Estimates, from a fitted model

ML-estimated melting point T_m [K]:
PAu5: 941
Co3Ni6P4Sb3Ti7: 1510
Cr(BrO3)3: 438
CsHS: 619
KPbBr3: 669
SrCdGeSe4: 1166
Ca2SO5: 1525
GeCl2: 415
Al2Ag10PtO10: 1094
Ga2Rh3S2 (C2/m): 1324
Ga5S: 623
hexagonal MnFe2 (P63/mmc, hexagonal): 1613
SrAgBi2: 959
NaLi2Cu3NiF11: 1022
Lu2WO5: 2270
Tl2Sn(SbSe3)2: 746